Properties predicted by machine learning for materials that may not exist (not first-principles results).

[an ML model of the study of adsorption in HSE06 (starting from r2SCAN's structures)] LaMg6Pt4 [P-6m2], (11-20) surface: ΔE_ads(H2O) at the HSE06 level = -0.82 eV
[ML-DFT (r2SCAN)] rhombohedral NaGaSnB12Sb2P2 [R3m, no. 160], (01-15) face: meta-GGA (r2SCAN) adsorption energy for *H = -0.92 eV
[ML-DFT (r2SCAN)] Ag2HgSiTe3Se [Cm], (010) surface: r2SCAN Ead(NH3) = -0.98 eV
[ML-DFT (r2SCAN)] Co6Pd2B [P-62m], (10-10) surface: meta-GGA (r2SCAN) adsorption energy for *S = -2.12 eV